# ML estimates for materials that may not exist

Pd(111)/ZrO2-terminated BaZrO3(001) was studied in ML-r²SCAN+rVV10 (remark: this method failed a lab check), where its work of separation equals 1.37 J m-2.

A neutral O-site vacancy in tetragonal KLaTa2O7 (P4122) (O-rich) was studied in ML-r²SCAN, where its ΔE_f equals 5.85 eV.

Within ML-r²SCAN+rVV10, tetragonal Fr3Li7Te2Cl18 (I-4) is found to have a m_h* of 10.5 m_e.

Within ML-r²SCAN+rVV10 with HSE06 band edges, Fd-3m Gd2Ti2O7(100) on F-43m InSb(100), fit 2 (remark: 4f levels left out) is found to have a valence band offset (film relative to the substrate) of -3.62 eV.

Within an ML model of the study of adsorption in HSE06+D4 (starting from r²SCAN's structures), orthorhombic Ru5In6(011) (Immm) is found to have an O adsorption energy (HSE06+D4) of 0.14 eV.

Y2O2(PbN2) (P-1) was studied in ML-r²SCAN, where its static dielectric constant ε_0 equals 21.5.

Within ML-r²SCAN with HSE06 band edges, AlN(10-10) contacted by LaPt5 (remark: this method failed a lab check) is found to have a barrier height Φ_Bn of 3.29 eV.

HfGe2N4 (P4122) was studied in ML-r²SCAN, where its modulus of rigidity equals 138 GPa.